# Surrogate-model predictions for materials that may not exist (not first-principles results)

* hexagonal InHgMg$_{6}$ [P$\bar{6}$m2, #187]: ML-r2SCAN meta-GGA predicted energy band gap 0.00 eV
* MoRu gate on HfO$_{2}$, with 2 O/nm² at the interface: ML-r2SCAN meta-GGA (remark: a learned potential made the glass; this method failed a lab check) effective work function of the metal on the dielectric 4.31 eV
* cubic Mo$_{3}$In$_{2}$Sc$_{6}$O$_{4}$ [Fm$\bar{3}$m, #225]: ML-r2SCAN+rVV10 modulus of rigidity 77 GPa
* NaCl-type ThSe(100) contact to tetragonal Li$_{2}$CN$_{2}$(101): ML-r2SCAN+rVV10 with HSE06 band edges (remark: this method failed a lab check) n-type Schottky barrier height 1.15 eV
* hexagonal BeO(10$\bar{1}$0) on a monoclinic InTaO$_{4}$(010) substrate: ML-r2SCAN+rVV10 (remark: this method failed a lab check) interface separation energy 1.32 J/m2
* monoclinic KNi$_{8}$P$_{4}$W$_{5}$O$_{31}$ [P2$_{1}$, #4]: ML-r2SCAN+U hole mass 16.2 m0
* In$_{0.3125}$Al$_{0.6875}$As$_{0.1875}$P$_{0.8125}$/In$_{0.125}$Al$_{0.125}$Ga$_{0.75}$P heterojunction, (110) orientation, at the in-plane lattice constant of GaAs: ML-HSE06 + spin-orbit coupling (remark: this method failed a lab check) valence-band offset (In$_{0.3125}$Al$_{0.6875}$As$_{0.1875}$P$_{0.8125}$ minus In$_{0.125}$Al$_{0.125}$Ga$_{0.75}$P) -0.27 eV
* LaRhZnGe [Pmmm]: ML-HSE06 hybrid DFT predicted energy band gap 0.00 eV
* non-crystalline In$_{21}$Ba$_{6}$Sb$_{31}$Te$_{42}$: ML-r2SCAN+rVV10 (remark: a learned potential made the glass) Young's modulus E 27.0 GPa
* monoclinic Y$_{5}$SbGa$_{5}$ [Cm, #8]: ML-r2SCAN meta-GGA bulk modulus 73 GPa
* monoclinic Bi$_{2}$Hg$_{3}$Tl$_{2}$UO$_{12}$ [Cm, #8]: ML-r2SCAN+rVV10 (remark: without LO-TO splitting) ω$_{max}$(Γ) 686 1/cm
* tetragonal Sn$_{2}$PdPt$_{9}$ [P4/mmm, #123]: ML-r2SCAN meta-GGA enthalpy of formation -0.25 eV per atom
* monoclinic ScSrP$_{2}$Po$_{2}$ [Pm, #6]: ML-r2SCAN+rVV10 modulus of rigidity 20.9 GPa
* AgGaSiTe4 [I-4], interstitial H: an ML model of the study of a defect (r2SCAN+rVV10, against HSE06's band edges) (remark: further charges may be stable) formation energy of the defect with the Fermi level at mid-gap, under growth conditions that favour it 1.66 eV
* P63/mmc Er(10-10) on I4/mmm Ca4Bi2O(001): ML-r2SCAN+rVV10 with HSE06 band edges (remark: this method failed a lab check; 4f levels left out) n-type Schottky barrier height 0.17 eV
* monolayer phosphorene on CoSi2(111): ML-r2SCAN+rVV10 ideal work of separation (unrelaxed) 1.28 J/m2
* trigonal CaMg$_{2}$N$_{2}$(0001) on a cubic ZnGa$_{2}$O$_{4}$(100) substrate: ML-r2SCAN+rVV10 (remark: this method failed a lab check) interface separation energy 2.14 J/m2
* non-crystalline Ge$_{46}$As$_{5}$S$_{49}$: ML-r2SCAN+D3 (remark: a learned potential made the glass) predicted E$_{g}$ excluding tail states 1.69 eV
* monoclinic Lu$_{2}$GeS$_{5}$ [P2$_{1}$/c, #14], $\mathrm{V_{S}}^{×}$, S-rich limit: ML-r2SCAN meta-GGA defect formation enthalpy ΔH$_{f}$ 1.39 eV
* crystalline ScVN$_{2}$ gate on HfO$_{2}$: ML-r2SCAN meta-GGA (remark: a learned potential made the glass; this method failed a lab check) effective work function of the metal on the dielectric 3.83 eV
* CuNi14CoTh16N32 [I4]: ML-r2SCAN meta-GGA bulk modulus 192 GPa
* hexagonal NbN(10$\bar{1}$0) contact to rhombohedral CaCN$_{2}$(01$\bar{1}$2): ML-r2SCAN+rVV10 with HSE06 band edges (remark: this method failed a lab check) n-type Schottky barrier height 3.52 eV
* β-RbNdMo2O8, Pd substituting for Nd, defect formation energy minimized over growth conditions: ML-r2SCAN with HSE06 band edges (remark: further charges may be stable) defect formation energy with E$_{F}$ halfway between the VBM and CBM 1.80 eV
* KLi6Ti8B24 [P6/mmm]: ML-r2SCAN meta-GGA Drude plasma frequency 3.00 eV